Surrogate-model predictions

Task: estimate the ML-predicted r2SCAN+rVV10 result for a film of Cmcm Pd$_3$S (001) on Im$\bar{3}$m W (100).
Answer: work of separation 4.42 J/m²

Q: What does ML-predicted r2SCAN+rVV10 give for a film of Pm$\bar{3}$m LaMg (110) on Ccce AuSn$_4$ (010)?
A: The work of separation is 1.93 J/m².

Q: What does ML-predicted r2SCAN+rVV10 give for a film of Im$\bar{3}$m Ir$_3$Ge$_7$ (100) on Pm$\bar{3}$m VIr$_3$ (100)?
A: The work of separation is 4.21 J/m².

Q: What does ML-predicted r2SCAN+rVV10 give for Fm-3m Pt(100) on I4/mmm Bi2O2Se(112) (remark: this method failed a lab check: work of separation)?
A: The work of separation is 2.03 J/m².

Task: estimate the ML-predicted r2SCAN+rVV10 result for a film of P4/mmm CoPt (001) on I4/mcm Hf$_2$Si (101).
Answer: work of separation 4.6 J/m²

Task: estimate the ML-predicted r2SCAN+rVV10 result for Cmcm ZrSi2(010) on I4/mcm Ni2B(211).
Answer: work of separation 4.03 J/m²

Task: estimate the ML-predicted r2SCAN+rVV10 result for a film of P4$_2$/mnm MoO$_2$ (001) on Pm$\bar{3}$n Mo$_3$Ga (100).
Answer: work of separation 3.37 J/m²

Q: What does ML-predicted r2SCAN+rVV10 give for a film of Fm$\bar{3}$m ThP (100) on P$\bar{3}$m1 Ag$_2$F (10$\bar{1}$0)?
A: The work of separation is 2.26 J/m².

Task: estimate the ML-predicted r2SCAN+rVV10 result for a film of Pbcn AlTaO$_4$ (010) on Cmcm CsCuO (110).
Answer: work of separation 0.48 J/m²

Q: What does ML-predicted r2SCAN+rVV10 give for a film of Fm$\bar{3}$m Co$_2$FeAl (100) on I4/mcm Mo$_2$B (211)?
A: The work of separation is 4.53 J/m².

Q: What does ML-predicted r2SCAN+rVV10 give for a film of P6$_3$/mmc Er (0001) on Cmcm CaTi$_2$O$_4$ (001)?
A: The work of separation is 2.55 J/m².

Q: What does ML-predicted r2SCAN+rVV10 give for a film of Fm$\bar{3}$m Au (111) on P$\bar{3}$m1 La$_2$O$_3$ (01$\bar{1}$1) (remark: this method failed a lab check: work of separation)?
A: The work of separation is 0.92 J/m².

Q: What does ML-predicted r2SCAN+rVV10 give for a film of P6$_3$/mmc VP (10$\bar{1}$0) on P3$_1$21 IrGe$_4$ (0001)?
A: The work of separation is 1.97 J/m².

Q: What does ML-predicted r2SCAN+rVV10 give for Zr (0001) on top of Li$_2$SiO$_3$ (100) (remark: this method failed a lab check: a work of adhesion's change between two substrates)?
A: The work of separation is 1.05 J/m².

Task: estimate the ML-predicted r2SCAN+rVV10 result for a film of P6$_3$/mmc Tb (0001) on Fm$\bar{3}$m KBr (100) (remark: this method failed a lab check: work of separation).
Answer: work of separation 0.3 J/m²

Q: What does ML-predicted r2SCAN+rVV10 give for I4/mcm Ta2B(001) on Im-3m Fe(110)?
A: The work of separation is 5.2 J/m².

Task: estimate the ML-predicted r2SCAN+rVV10 result for a film of Fd$\bar{3}$m Bi$_2$Ir$_2$O$_7$ (100) on P$\bar{3}$1m Ta$_2$N (10$\bar{1}$0).
Answer: work of separation 5.05 J/m²

Q: What does ML-predicted r2SCAN+rVV10 give for a film of I4/m Ga$_2$Te$_5$ (121) on Fm$\bar{3}$m NiO (100)?
A: The work of separation is 0.72 J/m².

Q: What does ML-predicted r2SCAN+rVV10 give for a film of P2$_1$/m HfS$_3$ (001) on R$\bar{3}$m RbLaO$_2$ (10$\bar{1}$4)?
A: The work of separation is 0.49 J/m².

Task: estimate the ML-predicted r2SCAN+rVV10 result for a film of P6$_3$/mmc Mo$_2$GaC (10$\bar{1}$0) on Im$\bar{3}$m Cs (110).
Answer: work of separation 0.83 J/m²

Task: estimate the ML-predicted r2SCAN+rVV10 result for Ir (001) on top of MoSi$_2$ (110) (remark: this method has passed no lab check, and failed one on pairs that react).
Answer: work of separation 5.3 J/m²

Task: estimate the ML-predicted r2SCAN+rVV10 result for Mg (0001) on top of BaSO$_4$ (100) (remark: this method failed a lab check: a work of adhesion's change between two substrates).
Answer: work of separation 0.64 J/m²

Q: What does ML-predicted r2SCAN+rVV10 give for a film of I4/mmm TiGa$_3$ (112) on Fm$\bar{3}$m Pb (100)?
A: The work of separation is 1.26 J/m².

Q: What does ML-predicted r2SCAN+rVV10 give for a film of P6$_3$/mmc MoS$_2$ (0001) on I4/mmm SnF$_4$ (001)?
A: The work of separation is 0.2 J/m².